Wherever a method is named below, the value is a machine-learned estimate of what it would give, not a calculation or measurement. Some random noise has been added.

Next is Rh(001) deposited over F impurities at 8.8e14 cm⁻² on quartz-type SiO2(0001) (remark: not checked against measurements), where estimated r2SCAN puts the relaxed work of separation at 0.06 J/m2.
Next is Pt(111) on spinel-type MgAl2O4(001) with 1.3e15 H atoms per square centimetre where the two meet (remark: not checked against measurements), where estimated r2SCAN puts the interfacial work of separation (both surfaces relaxed, impurity retained by the one that binds it more strongly) at about 0.2 J/m².
The table lists the estimated HSE06 pairwise binding energy for a single O vacancy and Bi occupying one O site side by side in rhombohedral LaAlO3 (remark: all defects neutral) as 3.8 eV.
What does estimated HSE06 give for the pairing energy (isolated neutral defects minus neutral pair, positive if bound) of a single Na interstitial adjacent to one Mg atom in place of a host Si atom in Si? 2.0 eV.
For Mg occupying one Si site in the first coordination shell of Be at a site normally held by Ge in SiGe (F-43m), we find the estimated HSE06 defect-pair binding energy (all species neutral, positive for attraction) to be 1.0 eV.
Modelling Pd(111) on SrSnO3(001) (orthorhombic perovskite structure) with 6.5 atoms of O per square nanometre between them (remark: this method failed a lab check: a work of adhesion's change between two substrates) with estimated r2SCAN+rVV10, one finds that the relaxed work of separation (cost per unit area of detaching the film, with the impurity on the more favourable face) is 1.1 J/m².
The estimated r2SCAN value of the relaxed separation work (lower of the values for leaving the impurity on the film or on the substrate) for the interface between Co(0001) and rutile-type TiO2(101) containing Cl at an areal density of 9.3 nm^-2 (remark: not checked against measurements) is 0.1 J/m2.
For the complex formed when one Zn atom in an interstitial position joins a dopant-vacancy complex of composition As3V in germanium (remark: all defects neutral), the estimated HSE06 incremental interstitial binding energy is 3.79 eV.
In the estimated r2SCAN description of the Ru interstitial at the buried interface of Ru2Si-covered Ge(110) (remark: an idealized interface), the segregation energy per atom (most stable interface position minus a position inside the semiconductor) is about -2.7 eV.
With estimated r2SCAN, the segregation energy (energy change on moving the dopant from inside the semiconductor to its most stable interface site) for substitutional Al on the Si site at the plane of contact between AuGa and SiGe(110) (remark: an idealized interface) is -0.84 eV.
The trapping energy (energy released when the neutral cluster binds one more neutral interstitial) that estimated HSE06 assigns to a complex of one vacancy and one Se on adjoining lattice sites in germanium after capturing the Na interstitial is 1.45 eV.
The estimated HSE06 value of the pair dissociation energy (energy needed to split the neutral pair into isolated neutral defects) for Si (Fd-3m) containing an extra F atom between lattice sites and Zr occupying one Si site as nearest neighbours is 1.36 eV.
For a layer of Pt(001) on a substrate of GaPO4(01-12) (berlinite structure) with 2.2 atoms of Ti per square nanometre sandwiched between them (remark: not checked against measurements), we find the estimated r2SCAN work of separation (relaxed separated slabs minus the joined interface, per unit area, with the impurity on its preferred side) to be 1.40 J/m².
Our estimated HSE06 estimate of the defect binding energy (pair and separate parts all uncharged, positive means bound) for a substitutional O atom next to Cl at an interstitial site in silicon is 3.0 eV.
Estimated HSE06 puts the complex binding energy (sum of the two neutral formation energies minus that of the neutral pair) for the nearest-neighbour pair of Sc at a site normally held by Si and Sr substituting for Ge in SiGe at about 2.63 eV.
With exchange and correlation described by estimated r2SCAN+rVV10, the separation energy per unit area (after relaxation, impurity kept on the side that minimizes the energy) for the interface between Cu(111) and Sc-ended aluminium diboride-type ScB2(0001) containing N at a coverage of 3/4 ML (remark: this method has passed no lab check, and failed one on pairs that react) is 2.0 J/m2.
We report the estimated r2SCAN interfacial dopant segregation energy for the B_Ge substitutional defect at the junction of HfGa2 (relaxed from COD 1522868) and Ge(001) (remark: an idealized interface) as -0.7 eV.
Density functional theory with estimated r2SCAN+rVV10 puts the relaxed adhesion energy (work per area to split the interface, minimized over which surface keeps the impurity) for an overlayer of Ti(0001) on Ti-ended Mn5Si3-type Ti5Si3(10-11) with an amount of H equivalent to 0.59 ML at the buried interface (remark: this method has passed no lab check, and failed one on pairs that react) at 3.3 J/m2.
